Estimates, from a fitted model

Columns: ML-estimated polycrystalline bulk modulus [gigapascals]; ML-estimated melting temperature T_m [K]; ML-estimated Debye characteristic temperature [K]; ML-estimated thermal conductivity [W/mK]; ML-estimated formation energy [eV/atom]
MnAgRuS4: 77 1108 252 1.7 -0.54
Mg2FeF6: 99 1365 555 4.1 -3.39
ReRhFeIr: 292 2087 395 32 -0.14
La3Cu4Ge4: 90 1551 331 16 -0.62
Tl2Zn3Se6O18: 35.9 824 258 1.1 -1.10
ZnCl: 18.0 563 183 2.8 -1.16
LiLa2O5: 106 1752 393 2.5 -2.88
Hg2N5.4Si0.6: 38.2 700 199 2.5 0.31